Sc<sub>3</sub>Co<sub>4</sub>Ga<sub>2</sub> (C2/m) by ML-DFT (r2SCAN) -> bulk modulus B<sub>0</sub> 109 GPa